ML-r2SCAN, quasi-harmonic to first order gives Co20CuAl2B6 (P-4m2) an average linear CTE at room temperature (r2SCAN) of 11.6 10⁻⁶/K.

ML-r2SCAN, quasi-harmonic to first order gives DyAg2In (Fm-3m) an average linear CTE at room temperature (r2SCAN) of 18.0 10⁻⁶/K.

ML-r2SCAN, quasi-harmonic to first order gives YAGG (Y3Al2Ga3O12) an average linear CTE at room temperature (r2SCAN) of 6.6 10⁻⁶/K.

ML-r2SCAN, quasi-harmonic to first order predicts that CaSn(BO3)2 (R-3) has an average linear CTE at room temperature (r2SCAN) of 5.5 10⁻⁶/K.

ML-r²SCAN predicts that RaO2 (I4/mmm) has an αV/3 at room temperature of 22.4 10⁻⁶/K.

ML-r2SCAN, quasi-harmonic to first order predicts that MgZn2S3 (Cc) has an average linear CTE at room temperature (r2SCAN) of 6.4 10⁻⁶/K.

ML-r²SCAN predicts that V2Cr3Ga10 (C2/m) has an αV/3 at room temperature of 15.6 10⁻⁶/K.

ML-r2SCAN+rVV10, quasi-harmonic to first order gives B16BiAs15 (I-43m) an average linear CTE at room temperature (r2SCAN) of 4.2 10⁻⁶/K.

ML-r2SCAN, quasi-harmonic to first order gives U4Si23 (Pm-3n) an average linear CTE at room temperature (r2SCAN) of 8.5 10⁻⁶/K.

ML-r2SCAN+rVV10 predicts that HgMgTe2 (P-4m2) has an αV/3 at room temperature of 4.5 10⁻⁶/K.

ML-r2SCAN, quasi-harmonic to first order predicts that Mg2Cu2Si3 (C2/m) has an average linear CTE at room temperature (r2SCAN) of 16.1 10⁻⁶/K.

ML-r2SCAN+rVV10, quasi-harmonic to first order predicts that LiIn3As2Se2 (P-4m2) has an average linear CTE at room temperature (r2SCAN) of 5.6 10⁻⁶/K.

ML-r²SCAN predicts that La2WO6 (R-3m) has an αV/3 at room temperature of 10.2 10⁻⁶/K.

ML-r2SCAN, quasi-harmonic to first order gives GaCo2Sn3 (Pmma) an average linear CTE at room temperature (r2SCAN) of 14.1 10⁻⁶/K.

ML-r²SCAN gives NbSn2Bi (P-1) an αV/3 at room temperature of 12.7 10⁻⁶/K.

ML-r²SCAN predicts that Ca4PtO6 (R-3c) has an αV/3 at room temperature of 12.2 10⁻⁶/K.